Estimates, from a fitted model

ML-estimated elastic stiffness constant C12 [GPa]:
CaO2: 69
K3Cd20: 25
Mo3Sn7: 76
Mo3Sb1.75S5.25: 52
Ba3.98RhMg1.02: 11
Mo3Sb4.3Te2.7 (Im-3m, no. 229): 66
ClISr: 18
Ta3AlRh9: 200
HoB2Pt2C: 190
Dy0.8Ho0.2 (P63/mmc, no. 194): 26
Ga2.66Rh4.95Te0.05Si2 (P4/mbm): 140
CoCu: 130
AlSbSe4: 5.6
Zn2NbGa: 100
NdZr: 37
Fe0.29Ni0.71: 150